Estimated by a model fitted to DFT

Formula & Space group & Case & Functional & Remark & Result \\
\hline
α-Al2O3 & R-3c & 1NN complex of the C interstitial with Cl substituting for O & ML-estimated HSE06 & - & binding energy at E_F = mid-gap 0.36 eV \\
SiC & - & substitutional As on the C sublattice diffusing with a C vacancy carrying total charge +1, 4H & estimated r2SCAN & - & migration energy 4.22 eV \\
monoclinic HfO2 & - & In_Hf substitution beside an iron atom occupying a hafnium site & surrogate HSE06 & - & energy released by the reaction Fe_Hf(+1) + In_Hf(-1) → Fe_Hf–In_Hf(0) 0.39 eV \\
crystalline InGaZnO4, with Ga and Zn ordered in rows & - & silicon in place of one zinc atom next to a Ta_In substitution & ML-predicted HSE06 & - & equilibrium binding energy at mid-gap -0.92 eV \\
sinoite (Si2N2O) & - & W at a site normally held by Si in the first coordination shell of Re substituting for Si & ML-estimated HSE06 & - & energy lowering upon pairing, Re_Si(+1) + W_Si(+1) → Re_Si–W_Si(+2) -0.23 eV \\
cubic Sc2O3 & - & single Sc vacancy as a nearest neighbour of one Cl atom in an interstitial position & surrogate HSE06 & - & binding energy of the +1 complex 2.34 eV \\
baddeleyite (ZrO2) & - & one Ca atom in place of a host Zr atom paired with a single Te atom replacing O at nearest-neighbour distance & ML-predicted HSE06 & shallow levels aren't counted & thermodynamic charge transition level (0/-2) from the valence band 2.47 eV \\
diamond & - & I_C substitutional defect as a nearest neighbour of an interstitial Na atom & ML-estimated HSE06 & - & stabilization energy of the pair in I_C(+3) + Na_i(+1) → I_C–Na_i(+4) -2.42 eV \\
rutile GeO2 & - & Zn on Ge's site next to Zr on Ge's site & ML-estimated HSE06 & - & fixed-charge binding energy for Zn_Ge(+1) + Zr_Ge(0) → Zn_Ge–Zr_Ge(+1) 0.23 eV \\
ZB GaAs & - & complex of substitutional C on the As sublattice and Li in place of one Ga atom & ML-HSE06 & shallow levels aren't counted & location of ε(0/-1) above the valence band edge 0.09 eV \\
wurtzite GaN & - & C on N's site next to interstitial Cl & ML-HSE06 & shallow levels aren't counted & +4/+2 charge-state transition energy above the VBM 0.03 eV \\